Machine-learning estimates, not calculations

According to ML-predicted r2SCAN+rVV10, La (001) on OsO$_2$ (110) (remark: this method has passed no lab check, and failed one on pairs that react) has a work of separation (WoS) of 4.59 J m⁻².

According to ML-predicted r2SCAN+rVV10, VB$_2$ (10$\bar{1}$2) [P6/mmm] with a ScSe (100) [Fm$\bar{3}$m] overlayer has a work of interfacial separation of 2.21 J m⁻².

According to ML-predicted r2SCAN+rVV10, Ba$_2$Nb$_5$O$_9$ (001) [P4/mmm] with a TaN (10$\bar{1}$1) [P$\bar{6}$2m] overlayer has a work of interfacial separation of 1.89 J m⁻².

At the ML-predicted r2SCAN+rVV10 level, MgGeP$_2$ (100) [I$\bar{4}$2d] with an Ir$_2$P (110) [Fm$\bar{3}$m] overlayer (remark: this method failed a lab check: work of separation) shows a work of interfacial separation of 2.48 J m⁻².